Estimates from a network trained on simulations (not calculations).

Mg₃ErRhO₆ (space group R3̄c)
functional: ML-DFT (r2SCAN)
low-frequency dielectric constant: 16.3

TaVAg₆Se₄S₄ (space group P1)
functional: ML-r2SCAN and r2SCAN+rVV10
low-frequency dielectric constant: 6.6

CsK3Pd2AuF12 (space group Cm)
functional: ML-DFT (r2SCAN)
low-frequency dielectric constant: 6.9

TlBiP₂Se₆ (space group P2₁)
functional: ML-DFT (r2SCAN)
low-frequency dielectric constant: 22.0

Ca₂SmHf₃RuO₁₂ (space group C2/m)
functional: ML-r2SCAN and HSE06
low-frequency dielectric constant: 32.2

HfNF (space group P2₁/c)
functional: ML-DFT (r2SCAN)
low-frequency dielectric constant: 19.1

Al₆Ge₄O₁₅ (space group R3)
functional: ML-r2SCAN and HSE06
low-frequency dielectric constant: 8.0

caesium dimolybdate (space group P2₁/m)
functional: ML-DFT (r2SCAN)
low-frequency dielectric constant: 7.9

CuYO₂ (space group R3̄m)
functional: ML-r2SCANh
low-frequency dielectric constant: 9.9

LiTaS3 (space group R3c)
functional: ML-hybrid DFT (HSE06)
low-frequency dielectric constant: 44.2

ZrNbO₄ (space group I4₁md)
functional: ML-PBEsol+U
low-frequency dielectric constant: 45.6

Na4RhO4 (space group I4/m)
functional: ML-DFT (r2SCAN)
low-frequency dielectric constant: 8.5

C14H6Dy2K2O18 (space group P-1)
functional: ML-r2SCAN+rVV10 and HSE06
low-frequency dielectric constant: 5.51

Ba₆Ca₄Ag₁₀Te₁₅ (space group P1̄)
functional: ML-r2SCAN and r2SCAN+rVV10
low-frequency dielectric constant: 15.7

barium metatantalate (space group Pbam)
functional: ML-hybrid DFT (HSE06)
low-frequency dielectric constant: 48.0

Zr(H₂CrO₄)(CrO₄)·2H₂O (space group P2₁)
functional: ML-r2SCAN and r2SCAN+rVV10
low-frequency dielectric constant: 8.2

GdYO₃ (space group Pnma)
functional: ML-hybrid DFT (HSE06)
low-frequency dielectric constant: 32.1

K₂Mg(H₂V₂O₇)₂·2H₂O (space group P1̄)
functional: ML-DFT (r2SCAN)
low-frequency dielectric constant: 7.2

LiZnAsO₄ (space group Fmmm)
functional: ML-DFT (r2SCAN)
low-frequency dielectric constant: 9.3

Mg₂Tl₂O₅ (space group Cm)
functional: ML-DFT (r2SCAN)
low-frequency dielectric constant: 17.2

Zn5Sn2Ge3F30 (space group Fm-3m)
functional: ML-DFT (r2SCAN)
low-frequency dielectric constant: 6.00

K₄Sm₄Pd₄S₃O₉ (space group Fmm2)
functional: ML-hybrid DFT (HSE06)
low-frequency dielectric constant: 15.3

AgCdTiAsO6 (space group R3)
functional: ML-hybrid DFT (HSE06)
low-frequency dielectric constant: 22.6

CuH₁₈C₁₆N₆O₆ (space group P1̄)
functional: ML-DFT (r2SCAN)
low-frequency dielectric constant: 4.23

Lu(SeO₃)F (space group P2₁/m)
functional: ML-r2SCAN and HSE06
low-frequency dielectric constant: 7.2

cubic hafnium diphosphate (space group Pa3̄)
functional: ML-r2SCAN+U+rVV10
low-frequency dielectric constant: 7.6

AgBiO2 (space group P63/mmc)
functional: ML-DFT (r2SCAN)
low-frequency dielectric constant: 27.2

Sr₃ZnGe₂O₈ (space group P3̄m1)
functional: ML-DFT (r2SCAN)
low-frequency dielectric constant: 19.7

KP (space group P212121)
functional: ML-r2SCAN and r2SCAN+rVV10
low-frequency dielectric constant: 9.5

SrCa₃Cu₂W₂O₁₂ (space group P2₁2₁2₁)
functional: ML-r2SCAN+U and HSE06
low-frequency dielectric constant: 23.8

Ba₃MgTiWO₉ (space group P3m1)
functional: ML-hybrid DFT (HSE06)
low-frequency dielectric constant: 27.5

Ca₂ZnN₂ (space group Pbam)
functional: ML-DFT (r2SCAN)
low-frequency dielectric constant: 13.9